1. orthorhombic Sc(OH)3 in P212121, for T = 300 K: ML-DFT (r2SCAN) lattice heat diffusivity 1.8 mm²/s
2. tetragonal IrV2Se7 in I4/mcm: ML-r2SCAN+rVV10 maximum magnetic moment on an individual atom 1.0 Bohr magnetons
3. CsKNa2Te2 in P4mm: ML-r2SCAN+rVV10 shifted to the HSE06 gap RI at 589 nm (polarization ⊥ c) 2.2
4. triclinic S8H8O4F2 in P-1: ML-r2SCAN+rVV10 shifted to the HSE06 gap direct absorption edge (α = 10 μm⁻¹) 3.8 eV
5. monoclinic Ba2Gd2Sn4O13 in C2/c, for T = 300 K: ML-DFT (r2SCAN) constant-volume heat capacity 2.3 MJ/(m³ K)
6. trigonal Mg3Sc6Al7Zn8 in P3m1: ML-DFT (r2SCAN) ε_2 at 1.25 eV excluding the intraband (Drude) term 38
7. monoclinic ordered Cs0.5Rb0.5HfCo2Se5 in P21: ML-r2SCAN+rVV10 and r2SCAN conduction-band Fröhlich electron–phonon coupling constant 1.9
8. monoclinic C16Br10FeB12 in C2/m: ML-r2SCAN+rVV10 predicted direct band gap 1.3 eV